Formula & Symmetry & Method & Efficiency of an ideal solar cell 0.5 μm thick by direct absorption [%] \\
\hline
monoclinic Y$_2$ZrGeTe$_6$ & P2 & ML-r2SCAN+rVV10 shifted to the HSE06 gap & 22.0 \\
monoclinic Cs$_3$TaSnCl$_2$F$_{10}$ & C2/m & ML-r2SCAN+rVV10 shifted to the HSE06 gap & 0.1 \\
rhombohedral Ca$_3$Sn$_2$Ge$_3$Br$_{16}$ & R$\bar{3}$m & ML-r2SCAN shifted to the HSE06 gap+SOC & 7.0 \\
tetragonal AuInBr$_4$ & I$\bar{4}$ & ML-r2SCAN+rVV10 shifted to the HSE06 gap & 15.0 \\